Estimated by a model fitted to DFT

Calculations on P-6m2 MoP(10-10) on Pa-3 PdSb2(111) with ML-r²SCAN+rVV10 yield a work of separation of 2.1 J/m². With ML-r²SCAN+rVV10, we obtain for cubic HfRu(110) deposited on orthorhombic YF<sub>3</sub>(010) (remark: this method failed a lab check: work of separation) a work of separation of 1.13 J/m². With ML-r²SCAN+rVV10, we obtain for fcc Co(110) deposited on cubic RbH(100) (remark: this method failed a lab check: work of separation) a work of separation of 0.96 J/m². Calculations on tetragonal Sn(110) deposited on cubic CsCl(100) with ML-r²SCAN+rVV10 (remark: this method failed a lab check: work of separation) yield a work of separation of 0.23 J/m². With ML-r²SCAN+rVV10, we obtain for Fm-3m PbS(100) on Pm-3m SrTiO3(110) a work of separation of 0.68 J/m². With ML-r²SCAN+rVV10, we obtain for CoAl(110) deposited on MgB-terminated MgB<sub>2</sub>(10−14) (remark: this method has passed no lab check, and failed one on pairs that react) a work of separation of 2.6 J/m². Calculations on trigonal SiTe<sub>2</sub>(0001) deposited on tetragonal CuBSe<sub>2</sub>(110) with ML-r²SCAN+rVV10 (remark: this method failed a lab check: work of separation) yield a work of separation of 0.24 J/m². With ML-r²SCAN+rVV10, we obtain for I4/mmm NbPd3(001) on I4/mmm Sr3Ti2O7(001) (remark: this method failed a lab check: work of separation) a work of separation of 2.63 J/m². With ML-r²SCAN+rVV10, we obtain for cubic RuSi(110) deposited on cubic BeS(110) a work of separation of 1.58 J/m². With ML-r²SCAN+rVV10, we obtain for kagome CoSn(20-21) deposited on orthorhombic ZnGeN<sub>2</sub>(100) (remark: this method failed a lab check: work of separation) a work of separation of 1.88 J/m². With ML-r²SCAN+rVV10, we obtain for Al(111) deposited on NiGe(111) (remark: this method has passed no lab check, and failed one on pairs that react) a work of separation of 2.08 J/m². With ML-r²SCAN+rVV10, we obtain for hcp Tl(10-11) deposited on hexagonal CaAgAs(0001) (remark: this method failed a lab check: work of separation) a work of separation of 0.78 J/m².